# Output of a DFT surrogate for materials that may not exist

Pt (001) deposited on α-cristobalite-structured SiO2 (111) | ML-r2SCAN+rVV10 with HSE06 band edges | electron barrier 5.37 eV
Pt (001) deposited on YAlO3 (100) | ML-r2SCAN+rVV10 with HSE06 band edges | electron barrier 4.04 eV
Hf (0001) deposited on quartz-structured SiO2 (0001) | ML-r2SCAN+rVV10 with HSE06 band edges | electron barrier 2.19 eV
Cr(110) on CdF2(111) (fluorite structure) | ML-r2SCAN+rVV10 with HSE06 band edges | electron barrier 0.17 eV
V (110) deposited on AlPO4 (10−12) | ML-r2SCAN+rVV10 with HSE06 band edges | electron barrier 2.77 eV
CuAu (101) deposited on BaO (001) | ML-r2SCAN+rVV10 with HSE06 band edges | electron barrier 1.97 eV
Pb (111) deposited on SrHfO3 (001) | ML-r2SCAN+rVV10 with HSE06 band edges | electron barrier 2.07 eV
Tl (0001) deposited on BeO (10−10) | ML-r2SCAN+rVV10 with HSE06 band edges | electron barrier 4.68 eV
Pt3Sn (111) deposited on brookite-structured TiO2 (001) | ML-r2SCAN+rVV10 with HSE06 band edges | electron barrier 0.87 eV
Ni(001) on Sr2TiO4(001) (K2NiF4 structure) | ML-r2SCAN+rVV10 with HSE06 band edges | electron barrier 0.56 eV
Zn (0001) deposited on LiYF4 (101) | ML-r2SCAN+rVV10 with HSE06 band edges | electron barrier 3.87 eV
Ta (110) deposited on SrMoO4 (112) | ML-r2SCAN+rVV10 with HSE06 band edges | electron barrier 0.74 eV
Tl(0001) on Y2SiO5(001) (X2 oxyorthosilicate structure) | ML-r2SCAN+rVV10 with HSE06 band edges | electron barrier 2.98 eV
Na (110) deposited on MgTiO3 (10−14) | ML-r2SCAN+rVV10 with HSE06 band edges | electron barrier 0.51 eV
Ni(001) on ZnWO4(010) (wolframite structure) | ML-r2SCAN+rVV10 with HSE06 band edges | electron barrier 0.59 eV
Ga (010) deposited on InTaO4 (010) | ML-r2SCAN+rVV10 with HSE06 band edges | electron barrier 1.50 eV
W(110) on In2O3(110) (bixbyite structure) | ML-r2SCAN+rVV10 with HSE06 band edges | electron barrier -0.57 eV
Nb (110) deposited on PbO (001) | ML-r2SCAN+rVV10 with HSE06 band edges | electron barrier 0.52 eV
Ga (010) deposited on Sr-terminated SrHfO3 (010) | ML-r2SCAN+rVV10 with HSE06 band edges | electron barrier 2.04 eV
Nb (110) deposited on MgAl2O4 (001) | ML-r2SCAN+rVV10 with HSE06 band edges | electron barrier 2.55 eV
Ta (110) deposited on CaTiO3 (001) | ML-r2SCAN+rVV10 with HSE06 band edges | electron barrier -0.01 eV
W (110) deposited on corundum-structured Ga2O3 (01−12) | ML-r2SCAN+rVV10 with HSE06 band edges | electron barrier 0.86 eV
Mo(110) on LiTaO3(10−10) (lithium niobate structure) | ML-r2SCAN+rVV10 with HSE06 band edges | electron barrier 0.98 eV
Tl (0001) deposited on SnO2 (110) | ML-r2SCAN+rVV10 with HSE06 band edges | electron barrier -0.47 eV